Surrogate-model predictions

When Be on interstitial sites carrying total charge 0 in SiGe (space group F-43m) (ordered zinc-blende) is calculated with ML-predicted r2SCAN, the hopping barrier for long-range diffusion is 0.71 eV.

When Be_i, q = +2 in fluorite CaF2 is calculated with surrogate HSE06, the energy barrier for diffusion (excluding formation) is 0.85 eV.

When the Cl_O-V_O pair with charge +1 in MgO (rock-salt) is calculated with ML-r2SCAN, the hopping barrier for long-range diffusion is 4.78 eV.

When vacancy-mediated Re_Ti (V_Ti partner) in TiC (space group Fm-3m) (rock-salt) is calculated with estimated r2SCAN, the migration barrier is 5.34 eV.

When diffusing Ba interstitials in the +2 charge state in litharge-type SnO is calculated with ML-r2SCAN, the hopping barrier for long-range diffusion is 0.84 eV.

When W interstitial with charge +3 in LaAlO3 (rhombohedral) is calculated with ML-estimated r2SCAN, the rate-limiting migration barrier is 2.13 eV.

When Si migration by the vacancy mechanism in GaSb (space group F-43m) (zinc-blende, on Ga's site, paired with a vacancy of Ga, charge -2) is calculated with ML-HSE06, the migration barrier is 1.93 eV.

We ran estimated r2SCAN on Cu_Al with a neighbouring V_Al in Al (fcc) and found that its migration barrier is 0.84 eV.

When the 0 state of interstitial Cr in monoclinic HfO2 is calculated with ML-r2SCAN, the diffusion barrier is 2.65 eV.

We ran ML-predicted HSE06 on the Zr_Si-V_Si pair [+1] in 4H-SiC and found that its kinetic barrier to long-range diffusion is 5.9 eV.

We ran surrogate r2SCAN on As_i^+1 in C (space group Fd-3m) (diamond-cubic) and found that its hopping barrier for long-range diffusion is 4.59 eV.

When I migration by the interstitial mechanism in ZnO (space group P63mc) (wurtzite, charge -1) is calculated with estimated r2SCAN, the kinetic barrier to long-range diffusion is 0.9 eV.

When interstitial Sn [0] in β-Ga2O3 is calculated with surrogate r2SCAN, the kinetic barrier to long-range diffusion is 0.64 eV.

When diffusing B interstitials, q = +1 in ZrO2 (monoclinic) is calculated with ML-estimated HSE06, the migration barrier is 1.32 eV.

When Ar(i)(0) in bixbyite Y2O3 is calculated with estimated HSE06, the migration barrier is 1.33 eV.

When interstitial fluorine diffusion in Si2N2O (space group Cmc21) (orthorhombic, charge +1) is calculated with surrogate HSE06, the energy barrier for diffusion (excluding formation) is 1.74 eV.

When the F_Ni-V_Ni pair in fcc Ni is calculated with ML-predicted r2SCAN, the migration barrier is 0.98 eV.

We ran surrogate r2SCAN on As atom at an interstitial site in charge state +5 in θ-Al2O3 and found that its rate-limiting migration barrier is 2.15 eV.

We ran ML-HSE06 on vacancy-mediated lutetium diffusion in ZnSe (space group F-43m) (zinc-blende, on Zn's site, paired with a vacancy of Zn, charge -1) and found that its activation energy for migration is 1.69 eV.

When diffusing In interstitials in the +1 charge state in TiO2 (anatase) is calculated with ML-estimated r2SCAN, the migration barrier is 0.91 eV.

We ran ML-estimated r2SCAN on the Cu interstitial in the +1 charge state in YF3 (orthorhombic) and found that its migration barrier is 1.1 eV.

When Ru_int^0 in cubic BN is calculated with ML-estimated r2SCAN, the migration barrier is 1.85 eV.

We ran ML-r2SCAN on the +4 state of the Mn interstitial in HfSiO4 (space group I41/amd) (zircon-type) and found that its activation energy for migration is 0.77 eV.

When O atom at an interstitial site in charge state 0 in AlAs (zinc-blende) is calculated with estimated r2SCAN, the rate-limiting migration barrier is 2.06 eV.

We ran surrogate HSE06 on the Zr interstitial in charge state +2 in WS2 (space group P63/mmc) (bulk 2H) and found that its kinetic barrier to long-range diffusion is 1.41 eV.

When diffusing Co interstitials in the +3 charge state in GaAs (space group F-43m) (zinc-blende) is calculated with estimated HSE06, the activation energy for migration is 1.03 eV.

When interstitial Sc atoms [+3] in zircon, ZrSiO4 is calculated with surrogate r2SCAN, the hopping barrier for long-range diffusion is 0.61 eV.

When Fe migration by the interstitial mechanism in AlN (space group P63mc) (wurtzite, charge +1) is calculated with ML-estimated r2SCAN, the migration enthalpy is 1.21 eV.

We ran ML-estimated r2SCAN on Hf(Y) diffusing via V(Y) in the -2 charge state in rhombohedral YOF and found that its migration barrier is 3.28 eV.

When Mo_Si + V_Si complex in fluorite-type CoSi2 is calculated with ML-estimated r2SCAN, the diffusion barrier is 2.15 eV.

We ran estimated r2SCAN on vacancy-mediated Br_Ni (V_Ni partner) in NiSi (space group Pnma) (orthorhombic) and found that its migration barrier is 2.29 eV.

When interstitial Br carrying total charge +1 in α-quartz SiO2 is calculated with ML-r2SCAN, the diffusion barrier is 0.63 eV.